Machine-learning estimates, not calculations

formula  functional  remark  work of separation [J/m²]
TiN(001) on Li3PO4(110) (lithiophosphate structure)  surrogate r2SCAN+rVV10  this method failed a lab check: a work of adhesion's change between two substrates  0.8